Formula  Theory  Remark  φ$_{Bn}$ [eV]
Ir (111) contact to InSe monolayer  ML-r2SCAN+rVV10 with HSE06 band edges  this method failed a lab check  0.55
RuAl (110) contact to MoSSe monolayer (S side down)  ML-r2SCAN+rVV10 with HSE06 band edges  this method failed a lab check  0.67
monolayer TiS3 on Al(111)  ML-r2SCAN+rVV10 with HSE06 band edges  this method failed a lab check  0.16
Mo (110) contact to Bi$_{2}$Se$_{3}$ monolayer  ML-r2SCAN+rVV10 with HSE06 band edges  this method failed a lab check  -0.48